Machine-learning estimates, not calculations

ZB GaAs, F on As's site next to a vacancy of As
functional: ML-HSE06
remark: shallow levels aren't counted
transition level above valence band (0/-1): 0.95 eV

4H-SiC [P63mc], B_C-Be_i complex
functional: ML-HSE06
remark: shallow levels aren't counted
transition level above valence band (+1/-1): 2.81 eV

zircon-type HfSiO4, complex of copper replacing a silicon atom and substitutional yttrium on the hafnium sublattice
functional: ML-HSE06
remark: shallow levels aren't counted
+1/0 level, VBM-referenced: 0.16 eV

α-Al2O3, Ga_O substitution next to a Mn interstitial
functional: ML-estimated HSE06
remark: shallow levels aren't counted
+4/+3 level relative to the VBM: 1.99 eV

baddeleyite-type HfO2, complex of Ni on the Hf site and a Li_i interstitial
functional: surrogate HSE06
remark: shallow levels aren't counted
+2/+1 level relative to the VBM: 0.25 eV

Hf0.5Zr0.5O2 in hafnia's polar orthorhombic form, with Hf and Zr in alternate (001) planes, interstitial Be next to interstitial Fe
functional: ML-HSE06
remark: shallow levels aren't counted
location of ε(+2/0) above the valence band edge: 4.32 eV

beta-Ga2O3 [C2/m], Sc substituting for Ga next to Ti at a Ga site
functional: surrogate HSE06
remark: shallow levels aren't counted
transition level above valence band (+1/0): 3.58 eV

wurtzite GaN, Al_Ga-La_Ga pair
functional: estimated HSE06
remark: shallow levels aren't counted
thermodynamic charge transition level (+1/0) from the valence band: 0.22 eV

wurtzite AlN, Sn_Al substitutional defect as a nearest neighbour of Nb occupying one Al site
functional: estimated HSE06
remark: shallow levels aren't counted
transition level for 0/-1 relative to the VBM: 4.32 eV

bixbyite In2O3, complex of sodium substituting for indium and tin in place of one indium atom
functional: ML-estimated HSE06
remark: shallow levels aren't counted
transition level above valence band (0/-1): 0.73 eV